| crystal | symmetry | method | result |
|---|---|---|---|
| Ba2RuNiGe6 | R-3m | ML-r2SCAN | position of the reflectivity dip 542 nm |
| CaAuGaO4 | Pna21 | ML-r2SCAN | energy offset between the first and second valence bands 0.00 eV |